- ordered Sr2NBr0.8Cl0.2 [No. 166]: ML-r2SCAN + spin-orbit coupling SOC-induced spin-splitting parameter α (conduction band) 0.000 eV Å
- barium bismuth scandium oxide (Ba2BiScO6) [No. 148]: ML-r2SCAN + spin-orbit coupling SOC-induced spin-splitting parameter α (conduction band) 0.000 eV Å
- strontium lead sulfide (SrPb2S3) [No. 71]: ML-r2SCAN + spin-orbit coupling SOC-induced spin-splitting parameter α (conduction band) 0.000 eV Å
- C15H12P2O6 [No. 2]: ML-r2SCAN + spin-orbit coupling SOC-induced spin-splitting parameter α (conduction band) 0.000 eV Å
- cesium bismuth fluoride (CsBi2F7) [No. 15]: ML-r2SCAN + spin-orbit coupling SOC-induced spin-splitting parameter α (conduction band) 0.000 eV Å
- BeLiH2O4 [No. 14]: ML-r2SCAN + spin-orbit coupling SOC-induced spin-splitting parameter α (conduction band) 0.000 eV Å
- Mg3GaN3 [C2/m]: ML-r2SCAN + spin-orbit coupling SOC-induced spin-splitting parameter α (conduction band) 0.000 eV Å
- FrH2Br3 [No. 15]: ML-r2SCAN + spin-orbit coupling SOC-induced spin-splitting parameter α (conduction band) 0.000 eV Å
- K4SeSO8 [Pnma]: ML-r2SCAN + spin-orbit coupling SOC-induced spin-splitting parameter α (conduction band) 0.000 eV Å
- C10H15AuClOP [No. 2]: ML-r2SCAN + spin-orbit coupling SOC-induced spin-splitting parameter α (conduction band) 0.000 eV Å
- rubidium lithium phosphide (RbLi2P) [No. 59]: ML-r2SCAN + spin-orbit coupling SOC-induced spin-splitting parameter α (conduction band) 0.000 eV Å
- C10H7Br5O2 [Cc]: ML-r2SCAN + spin-orbit coupling SOC-induced spin-splitting parameter α (conduction band) 0.082 eV Å
- BiCd3AlO6 [R3m]: ML-r2SCAN + spin-orbit coupling SOC-induced spin-splitting parameter α (conduction band) 0.101 eV Å
- CuScOSe [No. 129]: ML-r2SCAN + spin-orbit coupling SOC-induced spin-splitting parameter α (conduction band) 0.000 eV Å
- Rb4Si5O12 [No. 15]: ML-r2SCAN + spin-orbit coupling SOC-induced spin-splitting parameter α (conduction band) 0.000 eV Å
- strontium magnesium arsenide (SrMg2As2) [No. 164]: ML-r2SCAN + spin-orbit coupling SOC-induced spin-splitting parameter α (conduction band) 0.000 eV Å
- barium aluminum telluride (BaAl2Te4) [No. 125]: ML-r2SCAN + spin-orbit coupling SOC-induced spin-splitting parameter α (conduction band) 0.000 eV Å
- zirconium molybdenum oxide (ZrMo2O8) [No. 164]: ML-r2SCAN + spin-orbit coupling SOC-induced spin-splitting parameter α (conduction band) 0.000 eV Å
- calcium beryllium boride (CaBeB14) [No. 74]: ML-r2SCAN + spin-orbit coupling SOC-induced spin-splitting parameter α (conduction band) 0.000 eV Å
- MgHfN2 [I41/amd]: ML-r2SCAN + spin-orbit coupling SOC-induced spin-splitting parameter α (conduction band) 0.000 eV Å
- Ti2CO6 [No. 64]: ML-r2SCAN + spin-orbit coupling SOC-induced spin-splitting parameter α (conduction band) 0.000 eV Å
- NaTlS2H2 [No. 87]: ML-r2SCAN + spin-orbit coupling SOC-induced spin-splitting parameter α (conduction band) 0.000 eV Å
- thallium barium thorium selenide (Tl2BaThSe4) [No. 10]: ML-r2SCAN + spin-orbit coupling SOC-induced spin-splitting parameter α (conduction band) 0.000 eV Å
- CsCa2BiO5 [Immm]: ML-r2SCAN + spin-orbit coupling SOC-induced spin-splitting parameter α (conduction band) 0.000 eV Å
- Bi3SbS5 [No. 12]: ML-r2SCAN + spin-orbit coupling SOC-induced spin-splitting parameter α (conduction band) 0.000 eV Å
- Tl3InI4Br2 [C2]: ML-r2SCAN + spin-orbit coupling SOC-induced spin-splitting parameter α (conduction band) 0.305 eV Å
- tin palladium bromide (SnPdBr6) [No. 15]: ML-r2SCAN + spin-orbit coupling SOC-induced spin-splitting parameter α (conduction band) 0.000 eV Å
- YCuSnSe3 [Cmcm]: ML-r2SCAN + spin-orbit coupling SOC-induced spin-splitting parameter α (conduction band) 0.000 eV Å
- technetium tungsten oxide (TcWO4) [No. 52]: ML-r2SCAN + spin-orbit coupling SOC-induced spin-splitting parameter α (conduction band) 0.000 eV Å
- mercury calcium bromide (HgCaBr4) [No. 115]: ML-r2SCAN + spin-orbit coupling SOC-induced spin-splitting parameter α (conduction band) 0.090 eV Å
- C19H17FO2 [No. 2]: ML-r2SCAN + spin-orbit coupling SOC-induced spin-splitting parameter α (conduction band) 0.000 eV Å
- intermetallic K3Rb4Sn4Bi5 [No. 2]: ML-r2SCAN + spin-orbit coupling SOC-induced spin-splitting parameter α (conduction band) 0.000 eV Å